crystal, symmetry, functional, formation energy [eV/atom]
BiY₂Li₂As₂Se₅, R3̄m, ML-r2SCAN, -1.29